Surrogate-model predictions for materials that may not exist (not calculations).

Calculations on CrIr on amorphous Al2O3 with 2 O/nm² between them with ML-DFT (r2SCAN) (remark: a learned potential made the glass) yield an unrelaxed interfacial separation energy per unit area of 2.1 J/m2.
Calculations on a largely disordered AlBe/a-Al2O3 stack with ML-DFT (r2SCAN) (remark: a learned potential made the glass) yield an unrelaxed interfacial separation energy per unit area of 2.1 J/m2.
With ML-DFT (r2SCAN), we obtain for a crystalline Al3Au/a-Al2O3 stack (remark: a learned potential made the glass) an unrelaxed interfacial separation energy per unit area of 1.9 J/m2.
With ML-DFT (r2SCAN), we obtain for a Sb3Zn/a-ZrO2 stack (remark: a learned potential made the glass) an unrelaxed interfacial separation energy per unit area of 0.5 J/m2.